Estimated by a model fitted to DFT

ML-predicted HSE06 run on 4H-SiC, Bi on Si's site next to Ti on Si's site (remark: shallow levels aren't counted) finished: transition level below conduction band (+1/-1) = 0.81 eV
ML-HSE06 run on wurtzite AlN (P63mc), 1NN complex of an interstitial N atom with C occupying one Al site finished: binding energy of the -4 complex = 2.73 eV
estimated HSE06 run on hexagonal BN, substitutional Ge on the B site adjacent to interstitial F finished: binding energy (positive if they attract) (between neutral defects) = 4.46 eV
estimated HSE06 run on monoclinic ZrO2 (P21/c), Cl on O's site next to P on Zr's site finished: pair binding energy for a Fermi level at the conduction band's bottom = 1.58 eV
ML-predicted HSE06 run on θ-Al2O3, Mo_Al substitution beside Ba in place of one Al atom finished: complex binding energy for total charge -1 = 0.2 eV
ML-predicted HSE06 run on zinc-blende GaAs (F-43m), Ag on Ga's site next to Si on As's site finished: binding energy (positive if they attract) (Ag_Ga(0) + Si_As(-1) + h⁺ → Ag_Ga–Si_As(0)) = 0.46 eV
ML-estimated r2SCAN run on GaP (F-43m), As interstitial in charge state 0, zinc-blende finished: long-range migration barrier = 0.67 eV
surrogate HSE06 run on zinc-blende ZnS, nearest-neighbor pair of Mg in place of one Zn atom and Al replacing a Zn atom finished: charge-conserving binding energy for Al_Zn(+1) + Mg_Zn(0) → Al_Zn–Mg_Zn(+1) = 0.06 eV
ML-HSE06 run on ferroelectric orthorhombic HfO2, F on the O site next to Lu in place of one Hf atom finished: pair binding energy at total charge +1 = 0.24 eV
ML-HSE06 run on c-Si, Ag on the Si sublattice and an interstitial C atom on neighbouring sites (remark: shallow levels aren't counted) finished: ε(0/-1) above the valence band maximum = 0.63 eV
ML-estimated r2SCAN run on diamond, interstitial As atom in the +1 charge state finished: migration barrier = 4.29 eV
ML-predicted HSE06 run on quartz (SiO2) (P3221), N_O-Nb_Si complex finished: energy gain upon N_O(-1) + Nb_Si(-1) → N_O–Nb_Si(-2) = -0.7 eV